These notes report only estimates from a machine-learned model of what the named methods would give, not calculations or measurements. Some random noise has been added.

What does ML-DFT (r2SCAN) give for the best-site segregation energy (interface minus semiconductor interior) of one bismuth atom in place of a host Si atom at the interface of Si(111) with an overlayer of Mo$_3$Ge (remark: an idealized interface)? -0.9 eV.
The ML-hybrid DFT (HSE06) functional places the complex binding energy (neutral defects, energy released on pairing) for an Y–S defect pair (Y_Ge–S_Si) in zinc-blende Si0.5Ge0.5 (an ordered alloy) at 3.0 eV.
With the ML-hybrid DFT (HSE06) functional, the pairing energy (positive if bound) for neutral defects for a complex of a Cr substitutional on Hf and a Sc substitutional on Hf in hafnia (Pca21) works out to about 0.9 eV.
If ML-DFT (r2SCAN) is used for the interface between W(110) and IrO$_2$(100) (rutile type) containing 9.4e14 atoms/cm² of hydrogen (remark: not checked against measurements), the resulting impurity-modified work of separation is 2.87 J m⁻².
If ML-DFT (r2SCAN) is used for Mg(0001) on TiN(001) (rock salt type) with 5.1e14 carbon atoms per square centimetre where the two meet (remark: not checked against measurements), the resulting impurity-modified work of separation is about 0.71 J m⁻².
Result for one aluminum atom in an interstitial position at the interface of SiGe(001) with an overlayer of Y$_3$Si$_5$ (remark: an idealized interface), ML-DFT (r2SCAN) level, solute segregation energy (energy with the dopant at its preferred interface site less that with it in the semiconductor): about -2.5 eV.
According to ML-hybrid DFT (HSE06), the binding energy E_b for neutral defects (isolated defects minus complex) for interstitial Nb next to interstitial Ti in diamond cubic Si (Fd-3m) equals about 1.1 eV.
As for an extra hydrogen atom between lattice sites trapped by the dopant-decorated vacancy Al3V in diamond-cubic Ge, the interstitial binding energy (relative to the existing neutral cluster and a distant neutral interstitial, positive if bound) with ML-hybrid DFT (HSE06) comes out at 1.9 eV.
Property: interfacial work of separation; system: an overlayer of Ag(111) on VN(001) (rock salt type) with magnesium at a coverage of 0.33 ML at the buried interface (remark: not checked against measurements); ML-DFT (r2SCAN) value: 0.79 J m⁻².
ML-DFT (r2SCAN) predicts the interface segregation energy for the Y$_5$Ge$_3$ (Mn5Si3 type)/Si(111) interface with selenium on the Si sublattice (remark: an idealized interface) to be about -3.6 eV.
Note that the ML-r2SCAN+rVV10 relaxed separation work for In(101) on CoSi$_2$(110) (fluorite type) with chlorine at 0.90 monolayer coverage trapped beneath the film (remark: this method has passed no lab check, and failed one on pairs that react) is about 0.7 J m⁻².
When the complex formed by a N self-interstitial and a substitutional W impurity at the Ga site (N_{i}–W_{Ga}) in GaN is treated with ML-hybrid DFT (HSE06), the binding energy of the complex for neutral pair from neutral constituents (isolated defects minus complex) is 1.7 eV.
Going by ML-DFT (r2SCAN), the segregation energy per atom (most stable interface position minus a position inside the semiconductor) for the TaB$_2$ (AlB2 type)/SiGe(110) interface with oxygen at an interstitial site (remark: an idealized interface) should be about -1.12 eV.
